Surrogate-model predictions for materials that may not exist (not calculations).

With ML-r²SCAN with HSE06 band edges, we obtain for PdCu in contact with CdS (000-1) (remark: this method failed a lab check) an electron barrier of 0.4 eV.
Calculations on NbAl3 in contact with BeTe (110) with ML-r²SCAN with HSE06 band edges (remark: this method failed a lab check) yield an electron barrier of 1.5 eV.
Calculations on TiPt8 on Si(111), with segregated Ga with ML-r²SCAN with HSE06 band edges (remark: this method failed a lab check) yield an electron barrier of 0.8 eV.
With ML-r²SCAN with HSE06 band edges, we obtain for Ca5Ge3 in contact with ZnO (000-1) (remark: this method failed a lab check) an electron barrier of 0.1 eV.
With ML-r²SCAN with HSE06 band edges, we obtain for TaB on SiGe(001) (remark: this method failed a lab check) an electron barrier of 0.7 eV.
With ML-r²SCAN with HSE06 band edges, we obtain for Re3B in contact with GaN (000-1) (remark: this method failed a lab check) an electron barrier of 0.6 eV.
Calculations on PtSn2 in contact with CdZnTe2 (001) with ML-r²SCAN with HSE06 band edges (remark: this method failed a lab check) yield an electron barrier of 0.7 eV.
Calculations on MoIr on CdTe(001) with ML-r²SCAN with HSE06 band edges (remark: this method failed a lab check) yield an electron barrier of 0.6 eV.
Calculations on TiIr3 in contact with α-Ga2O3 (11-20) with ML-r²SCAN with HSE06 band edges (remark: this method failed a lab check) yield an electron barrier of 0.9 eV.
Calculations on Cr in contact with 3C-SiC (001) with ML-r²SCAN with HSE06 band edges (remark: this method failed a lab check) yield an electron barrier of 0.4 eV.
With ML-r²SCAN with HSE06 band edges, we obtain for ScB12 in contact with GaP (001) (remark: this method failed a lab check) an electron barrier of 0.9 eV.
With ML-r²SCAN with HSE06 band edges, we obtain for NbB in contact with Ge (111) (remark: this method failed a lab check) an electron barrier of 0.6 eV.
Calculations on LuSi in contact with AlGaAs2 (110) with ML-r²SCAN with HSE06 band edges (remark: this method failed a lab check) yield an electron barrier of 0.8 eV.
With ML-r²SCAN with HSE06 band edges, we obtain for CoGa3 in contact with SiGe (110) (remark: this method failed a lab check) an electron barrier of 0.7 eV.
Calculations on Nb3Au2 on GaAs(110) with ML-r²SCAN with HSE06 band edges (remark: this method failed a lab check) yield an electron barrier of 0.6 eV.
With ML-r²SCAN with HSE06 band edges, we obtain for LuSi in contact with Ga2AsSb (001) (remark: this method failed a lab check) an electron barrier of -0.1 eV.
Calculations on Pt3In in contact with InAs (001) with ML-r²SCAN with HSE06 band edges (remark: this method failed a lab check) yield an electron barrier of -0.3 eV.
With ML-r²SCAN with HSE06 band edges, we obtain for VPd3 in contact with Ga2AsP (001) (remark: this method failed a lab check) an electron barrier of 1.1 eV.
With ML-r²SCAN with HSE06 band edges, we obtain for ErS on SiGe(110) (remark: this method failed a lab check; 4f levels left out) an electron barrier of 1.0 eV.
With ML-r²SCAN with HSE06 band edges, we obtain for PtGa2 in contact with GaAs (110) (remark: this method failed a lab check) an electron barrier of 0.8 eV.
With ML-r²SCAN with HSE06 band edges, we obtain for Mo5Si3 on SiGe(110) (remark: this method failed a lab check) an electron barrier of 0.7 eV.
With ML-r²SCAN with HSE06 band edges, we obtain for PdIn in contact with ZnO (000-1) (remark: this method failed a lab check) an electron barrier of 0.4 eV.
With ML-r²SCAN with HSE06 band edges, we obtain for TaRu in contact with GaN (000-1) (remark: this method failed a lab check) an electron barrier of 0.7 eV.
Calculations on PtIn2 on AlP(001) with ML-r²SCAN with HSE06 band edges (remark: this method failed a lab check) yield an electron barrier of 0.9 eV.
Calculations on CaGe in contact with ZnO (0001) with ML-r²SCAN with HSE06 band edges (remark: this method failed a lab check) yield an electron barrier of -0.7 eV.
With ML-r²SCAN with HSE06 band edges, we obtain for Yb in contact with β-Ga2O3 (001) (remark: this method failed a lab check) an electron barrier of -0.1 eV.
Calculations on NiB in contact with GaN (0001) with ML-r²SCAN with HSE06 band edges (remark: this method failed a lab check) yield an electron barrier of 1.4 eV.
With ML-r²SCAN with HSE06 band edges, we obtain for Ru in contact with AlGaN2 (10-10) (remark: this method failed a lab check) an electron barrier of 2.2 eV.
Calculations on MgPd on c-BN(001) with ML-r²SCAN with HSE06 band edges (remark: this method failed a lab check) yield an electron barrier of 3.1 eV.
With ML-r²SCAN with HSE06 band edges, we obtain for CrSi in contact with Si (001), with Se segregated at the interface (remark: this method failed a lab check) an electron barrier of 0.5 eV.
Calculations on ZrBi in contact with AlGaN2 (000-1) with ML-r²SCAN with HSE06 band edges (remark: this method failed a lab check) yield an electron barrier of 1.2 eV.
Calculations on TaPt3 on GaN(10-10) with ML-r²SCAN with HSE06 band edges (remark: this method failed a lab check) yield an electron barrier of 0.9 eV.